{"compound": "orthorhombic HfZn3Ga3Co22", "space_group": "#63", "method": "ML-DFT (r2SCAN)", "cohesive energy with spin-orbit coupling [eV/atom]": 4.23}
{"compound": "Al2AgPt4Sn3", "space_group": "P-4m2", "method": "ML-DFT (r2SCAN)", "cohesive energy with spin-orbit coupling [eV/atom]": 4.50}
{"compound": "monoclinic Hf3Pt7", "space_group": "#12", "method": "ML-DFT (r2SCAN)", "cohesive energy with spin-orbit coupling [eV/atom]": 6.56}
{"compound": "tetragonal Sr2Al7In5Ga2Ag5", "space_group": "#99", "method": "ML-DFT (r2SCAN)", "cohesive energy with spin-orbit coupling [eV/atom]": 3.05}
{"compound": "monoclinic MnHg5", "space_group": "#12", "method": "ML-DFT (r2SCAN)", "cohesive energy with spin-orbit coupling [eV/atom]": 1.68}
{"compound": "GaCu3AgIr3Au13", "space_group": "P-1", "method": "ML-DFT (r2SCAN)", "cohesive energy with spin-orbit coupling [eV/atom]": 3.92}
{"compound": "rhombohedral Fe3Co3Pt2", "space_group": "#166", "method": "ML-DFT (r2SCAN)", "cohesive energy with spin-orbit coupling [eV/atom]": 4.93}
{"compound": "rhombohedral Cs2TlPu6Cl18", "space_group": "#148", "method": "ML-r2SCAN+rVV10", "cohesive energy with spin-orbit coupling [eV/atom]": 4.08}
{"compound": "Hf3CuC", "space_group": "Cmcm", "method": "ML-DFT (r2SCAN)", "cohesive energy with spin-orbit coupling [eV/atom]": 6.49}
{"compound": "cubic Sc2PdGa", "space_group": "#225", "method": "ML-DFT (r2SCAN)", "cohesive energy with spin-orbit coupling [eV/atom]": 4.52}
{"compound": "triclinic BaAg2GeTeS3", "space_group": "#1", "method": "ML-r2SCAN+rVV10", "cohesive energy with spin-orbit coupling [eV/atom]": 3.80}
{"compound": "orthorhombic NiPd6Sn", "space_group": "#16", "method": "ML-DFT (r2SCAN)", "cohesive energy with spin-orbit coupling [eV/atom]": 4.28}
{"compound": "rhombohedral Y4Zn2Pt", "space_group": "#166", "method": "ML-DFT (r2SCAN)", "cohesive energy with spin-orbit coupling [eV/atom]": 4.04}
{"compound": "trigonal ZrGa6SnBi2Ir3", "space_group": "#156", "method": "ML-r2SCAN+rVV10", "cohesive energy with spin-orbit coupling [eV/atom]": 4.23}
{"compound": "orthorhombic Hf2ZnCr18AuN2", "space_group": "#38", "method": "ML-DFT (r2SCAN)", "cohesive energy with spin-orbit coupling [eV/atom]": 3.82}
{"compound": "TaMnIrGa", "space_group": "F-43m", "method": "ML-DFT (r2SCAN)", "cohesive energy with spin-orbit coupling [eV/atom]": 5.43}
{"compound": "Nb2Al2GeMo2W", "space_group": "I-42d", "method": "ML-DFT (r2SCAN)", "cohesive energy with spin-orbit coupling [eV/atom]": 5.56}
{"compound": "tetragonal Sr5Cu2Sn", "space_group": "#140", "method": "ML-DFT (r2SCAN)", "cohesive energy with spin-orbit coupling [eV/atom]": 2.73}
{"compound": "monoclinic MnPt6Ga5", "space_group": "#12", "method": "ML-DFT (r2SCAN)", "cohesive energy with spin-orbit coupling [eV/atom]": 4.61}
{"compound": "KGdW2O8", "space_group": "C2/c", "method": "ML-DFT (r2SCAN)", "cohesive energy with spin-orbit coupling [eV/atom]": 6.34}
{"compound": "monoclinic La6SbTe3S2", "space_group": "#12", "method": "ML-r2SCAN+rVV10", "cohesive energy with spin-orbit coupling [eV/atom]": 5.37}
{"compound": "orthorhombic Ti2TcPt9", "space_group": "#44", "method": "ML-DFT (r2SCAN)", "cohesive energy with spin-orbit coupling [eV/atom]": 5.76}
{"compound": "rhombohedral Y2TeMg", "space_group": "#148", "method": "ML-DFT (r2SCAN)", "cohesive energy with spin-orbit coupling [eV/atom]": 3.77}
{"compound": "cubic MnZr6N8", "space_group": "#225", "method": "ML-DFT (r2SCAN)", "cohesive energy with spin-orbit coupling [eV/atom]": 6.74}